Approximate values from a learned model for real and hypothetical materials (not calculations).

ML-r2SCAN run on trigonal InZnAg [P3m1, #156] finished: worst-axis ρ0λ = 10.5 ×10⁻¹⁶ Ω m²
ML-r2SCAN run on orthorhombic CoV₁₁ [Immm, #71] finished: worst-axis ρ0λ = 9.4 ×10⁻¹⁶ Ω m²
ML-r2SCAN run on SmGaSi [P63/mmc] finished: worst-axis ρ0λ = 39.6 ×10⁻¹⁶ Ω m²
ML-r2SCAN run on monoclinic MoV₁₀Al₇ [Pm, #6] finished: worst-axis ρ0λ = 56 ×10⁻¹⁶ Ω m²
ML-r2SCAN run on Sr3NiGa2 [C2/c] finished: worst-axis ρ0λ = 60 ×10⁻¹⁶ Ω m²
ML-r2SCAN run on triclinic Mn₂SrCeGe₂ [P1, #1] finished: worst-axis ρ0λ = 249 ×10⁻¹⁶ Ω m²
ML-r2SCAN run on monoclinic Mn₄RhS₈ [C2/m, #12] finished: worst-axis ρ0λ = 130 ×10⁻¹⁶ Ω m²
ML-r2SCAN run on monoclinic Ag₆IrHf₂ [C2/m, #12] finished: worst-axis ρ0λ = 25.9 ×10⁻¹⁶ Ω m²
ML-r2SCAN run on orthorhombic Pb₅Sc₆ [Ibam, #72] finished: worst-axis ρ0λ = 53 ×10⁻¹⁶ Ω m²
ML-r2SCAN run on tetragonal AlTi₄Ta₅ [P4/mmm, #123] finished: worst-axis ρ0λ = 26.8 ×10⁻¹⁶ Ω m²
ML-r2SCAN run on triclinic Fe₂AlY₂ [P1, #1] finished: worst-axis ρ0λ = 53 ×10⁻¹⁶ Ω m²
ML-r2SCAN run on orthorhombic ZnCr₃Ti₄ [Pmmm, #47] finished: worst-axis ρ0λ = 20.6 ×10⁻¹⁶ Ω m²